Machine-learning estimates, not calculations

Task: estimate the estimated r2SCAN+rVV10 result for Pn-3m Cu2O(110) on I4/mmm Ba2SnO4(001).
Answer: work of separation 1.64 J/m²

Task: estimate the estimated r2SCAN+rVV10 result for hexagonal TaB2(10-11)/trigonal TiSe2(0001).
Answer: work of separation 0.68 J/m²

Q: What does estimated r2SCAN+rVV10 give for cubic Fe4N(111)/W(110) [Im-3m]?
A: The work of separation is 5.44 J/m².

Q: What does estimated r2SCAN+rVV10 give for P4/mbm V3B2(100) on Fm-3m NiO(100) (remark: this method failed a lab check: work of separation)?
A: The work of separation is 2.56 J/m².